Surrogate-model predictions

crystal & functional & remark & interfacial work of separation [J/m^2] \\
\hline
MoP(10-11)/KErTe₂(10-11) interface & ML-estimated r²SCAN+rVV10 & this method failed a lab check: work of separation & 0.9 \\